Surrogate-model predictions

Within ML-predicted r²SCAN, Pt migration by the vacancy mechanism in TiSi2 (Fddd) (C54, on Si's site, paired with a vacancy of Si) is found to have a migration barrier of 1.4 eV.
A scandium–oxygen defect pair (Sc_Si–O_i) in α-quartz silica (No. 154) was studied in surrogate HSE06, where its binding energy (positive if they attract) (Sc_Si(-1) + O_i(-1) → Sc_Si–O_i(-2)) equals -0.43 eV.
A potassium–potassium defect pair (K_Hf–K_Hf) in baddeleyite-type hafnia was studied in surrogate HSE06, where its binding energy (positive if they attract) (K_Hf(-1) + K_Hf(-1) → K_Hf–K_Hf(-2)) equals 1.96 eV.
A strontium–vacancy defect pair (Sr_In–Vac_Ga) in IGZO (No. 10) (an ordered alloy) was studied in ML-estimated HSE06, where its binding energy (positive if they attract) (Sr_In(+1) + v_Ga(0) → Sr_In–v_Ga(+1)) equals 1.72 eV.
Within ML-predicted HSE06, Sb on Zr's site next to a vacancy of O in monoclinic ZrO2 (P21/c) is found to have a binding energy (positive if they attract) (Fermi level at the conduction band's bottom) of 0.84 eV.
Ge on Al's site next to Li on Al's site in alpha-Al2O3 (R-3c) was studied in surrogate HSE06, where its binding energy (positive if they attract) (Ge_Al(+1) + Li_Al(0) → Ge_Al–Li_Al(+1)) equals 0.45 eV.
Within surrogate HSE06, Nb on Ga's site next to interstitial Cu in β-Ga2O3 (C2/m) (remark: shallow levels aren't counted) is found to have a transition level below conduction band (+1/-1) of 0.09 eV.
Within estimated HSE06, an aluminum–copper defect pair (Al_Hf–Cu_Hf) in HZO (No. 7) (an ordered alloy) is found to have a binding energy (positive if they attract) (Al_Hf(-1) + Cu_Hf(-3) → Al_Hf–Cu_Hf(-4)) of 0.03 eV.
Within ML-predicted r²SCAN, migration of the O_Ni–Vac_Ni pair in nickel disilicide (No. 225) (fluorite-type) is found to have a migration barrier of 3.02 eV.
A cobalt–lithium defect pair (Co_i–Li_i) in bixbyite indium(III) oxide was studied in ML-HSE06, where its binding energy (positive if they attract) (Co_i(+2) + Li_i(+1) → Co_i–Li_i(+3)) equals -0.61 eV.
B_i diffusion in lithium tantalate (No. 161) (rhombohedral, 1+ charge state) was studied in surrogate r²SCAN, where its migration barrier equals 1.24 eV.
Within estimated HSE06, Lu_i diffusion in YAG (No. 230) (garnet, 1+ charge state) is found to have a migration barrier of 1.17 eV.
Within ML-estimated HSE06, interstitial Na next to interstitial Sn in rutile SnO2 (P42/mnm) (remark: shallow levels aren't counted) is found to have a transition level above valence band (+3/+2) of 2.56 eV.
Within surrogate r²SCAN, K migration by the interstitial mechanism in BN (P63/mmc) (hexagonal, charge +1) is found to have a migration barrier of 0.29 eV.
Pt_i diffusion in zirconium silicate (No. 141) (zircon-type, 1+ charge state) was studied in estimated HSE06, where its migration barrier equals 0.7 eV.
Hf_i diffusion in yttrium oxyfluoride (No. 166) (rhombohedral, 4+ charge state) was studied in estimated r²SCAN, where its migration barrier equals 2.14 eV.
Within ML-predicted HSE06, a tungsten–arsenic defect pair (W_B–As_i) in cubic boron arsenide (remark: shallow levels aren't counted) is found to have a transition level above valence band (0/-1) of 1.75 eV.
A carbon–nitrogen defect pair (C_i–N_i) in diamond (carbon) was studied in ML-predicted HSE06 (remark: shallow levels aren't counted), where its transition level above valence band (+1/0) equals 1.53 eV.
Within ML-HSE06, an aluminum–scandium defect pair (Al_In–Sc_In) in cubic indium phosphide (No. 216) is found to have a binding energy (positive if they attract) (between neutral defects) of -0.04 eV.
A chlorine–vacancy defect pair (Cl_O–Vac_Sr) in tetragonal STO was studied in surrogate HSE06 (remark: shallow levels aren't counted), where its transition level above valence band (+1/-1) equals 0.65 eV.
Within estimated HSE06, an yttrium–fluorine defect pair (Y_Si–F_i) in disilicon dinitride oxide (No. 36) is found to have a binding energy (positive if they attract) (Y_Si(-1) + F_i(-1) → Y_Si–F_i(-2)) of 0.16 eV.
Within ML-estimated HSE06, a boron–strontium defect pair (B_Si–Sr_Si) in β-silicon nitride (No. 176) (remark: shallow levels aren't counted) is found to have a transition level above valence band (-2/-3) of 3.2 eV.
A gallium divacancy (Vac_Ga–Vac_Ga) in zinc-blende gallium phosphide (No. 216) was studied in ML-estimated HSE06, where its binding energy (positive if they attract) (between neutral defects) equals 1.09 eV.
A hydrogen–silicon defect pair (H_i–Si_i) in silicon-I was studied in ML-predicted HSE06, where its binding energy (positive if they attract) (Fermi level at the valence band's top) equals 1.21 eV.